Properties predicted by machine learning for known or invented materials

- BaGd2Se4 (space group Pnma): ML-HSE06 hybrid DFT estimated band gap 2.18 eV
- hafnium tungstate (HfW<sub>2</sub>O<sub>8</sub>) (space group P2<sub>1</sub>3): ML-HSE06 hybrid DFT estimated band gap 5.55 eV